Surrogate-model predictions

ML-r2SCAN+rVV10 predicts that the cubic NdSe(100)/rhombohedral Sb2TeSe2(0001) interface (remark: this method failed a lab check: work of separation) has an interfacial work of separation of 0.74 J/m2. ML-r2SCAN+rVV10 gives the Os(0001)/Nb2C(01−12) (anti-CdI2 structure) interface (remark: this method has passed no lab check, and failed one on pairs that react) an interfacial work of separation of 4.27 J/m2. ML-r2SCAN+rVV10 gives the hexagonal Na3Sb(10-10)/rhombohedral MgCN2(01-12) interface an interfacial work of separation of 0.31 J/m2. ML-r2SCAN+rVV10 gives the tetragonal Pt3Ge(211)/tetragonal MgF2(101) interface (remark: this method failed a lab check: work of separation) an interfacial work of separation of 0.52 J/m2. ML-r2SCAN+rVV10 predicts that Fm-3m HfB12(100) on I-4 Cu2ZnSnS4(100) (remark: this method failed a lab check: work of separation) has an interfacial work of separation of 2.11 J/m2. ML-r2SCAN+rVV10 gives the WC-type ZrTe(10-10)/tetragonal BaNb7O9(001) interface an interfacial work of separation of 0.84 J/m2. ML-r2SCAN+rVV10 gives the α-Ti3AlC2(0001)/γ-AgI(111)A interface (remark: this method failed a lab check: work of separation) an interfacial work of separation of 1.99 J/m2. ML-r2SCAN+rVV10 predicts that P4/mmm TiAl(001) on I-4 Ni3P(100) has an interfacial work of separation of 4.72 J/m2. ML-r2SCAN+rVV10 gives the cubic CoSi2(111)/hexagonal MoSe2(0001) interface (remark: this method failed a lab check: work of separation) an interfacial work of separation of 0.46 J/m2. ML-r2SCAN+rVV10 predicts that I-42d AgInSe2(101) on F-43m AlP(110) has an interfacial work of separation of 0.68 J/m2. ML-r2SCAN+rVV10 predicts that the α-V3S(101)/triclinic Te3SeO8(001) interface (remark: this method failed a lab check: work of separation) has an interfacial work of separation of 3.13 J/m2. ML-r2SCAN+rVV10 predicts that the cubic MgAl2O4(110)/cubic RbH(110) interface has an interfacial work of separation of 1.03 J/m2. ML-r2SCAN+rVV10 gives the α-Th(100)/orthorhombic Nb3B4(001) interface an interfacial work of separation of 3.34 J/m2. ML-r2SCAN+rVV10 gives the trigonal PtSe2(0001)/hexagonal TaS2(0001) interface an interfacial work of separation of 0.36 J/m2. ML-r2SCAN+rVV10 gives the cubic RbI(110)/orthorhombic YAlO3(100) interface an interfacial work of separation of 0.77 J/m2. ML-r2SCAN+rVV10 predicts that the L10 MnPt(101)/tetragonal PbTiO3(100) interface (remark: this method failed a lab check: work of separation) has an interfacial work of separation of 1.48 J/m2. ML-r2SCAN+rVV10 predicts that the CuPd(110)/LiCl(001) (rock salt structure) interface (remark: this method failed a lab check: a work of adhesion's change between two substrates) has an interfacial work of separation of 0.55 J/m2. ML-r2SCAN+rVV10 gives Fm-3m ThN(100) on P-62m Pd2Ge(10-10) an interfacial work of separation of 2.68 J/m2. ML-r2SCAN+rVV10 gives the L10 MnPt(001)/L12 HfIr3(111) interface an interfacial work of separation of 4.68 J/m2. ML-r2SCAN+rVV10 predicts that the Bi(0001)/KBr(001) (rock salt structure) interface (remark: this method failed a lab check: a work of adhesion's change between two substrates) has an interfacial work of separation of 0.24 J/m2. ML-r2SCAN+rVV10 predicts that the bcc Cs(100)/rhombohedral RbNdS2(10-14) interface (remark: this method failed a lab check: work of separation) has an interfacial work of separation of 0.29 J/m2. ML-r2SCAN+rVV10 predicts that the Au(001)/WO3(010) (monoclinic tungsten trioxide structure) interface (remark: this method failed a lab check: a work of adhesion's change between two substrates) has an interfacial work of separation of 0.42 J/m2. ML-r2SCAN+rVV10 predicts that the cubic RbI(110)/cubic Cu3VS4(110) interface has an interfacial work of separation of 0.79 J/m2. ML-r2SCAN+rVV10 gives the hexagonal Sr(10-11)/hexagonal Ni3N(0001) interface an interfacial work of separation of 3.08 J/m2.